- Be27PoS26 (space group P3m1): ML-DD-r2SCANH with spin-orbit coupling estimated band-gap energy 3.19 eV